Surrogate-model predictions

{"formula": "P-6m2 TaN(11-20) on Pm-3m ThRh3(100)", "xc": "estimated r2SCAN+rVV10", "work of separation (WoS) [J/m^2]": 4.27}
{"formula": "Al (100) (Fm-3m)/LaRu2 (100) (Fd-3m)", "xc": "estimated r2SCAN+rVV10", "work of separation (WoS) [J/m^2]": 3.59}
{"formula": "La(001) on Si-ended W5Si3(110) (W5Si3 structure)", "xc": "estimated r2SCAN+rVV10", "remark": "this method has passed no lab check, and failed one on pairs that react", "interfacial cleavage energy [J/m^2]": 2.71}
{"formula": "Nb (100) (Im-3m)/Xe (100) (Fm-3m)", "xc": "estimated r2SCAN+rVV10", "remark": "this method failed a lab check: work of separation", "work of separation (WoS) [J/m^2]": 0.22}